Machine-learning estimates, not calculations

Ti(10-11) with a Ti2AlN(0001) overlayer / estimated r2SCAN+rVV10 / work of separation 4.6 J/m²
CaO2(001) with a Na(100) overlayer / estimated r2SCAN+rVV10 (remark: this method failed a lab check: work of separation) / work of separation 0.91 J/m²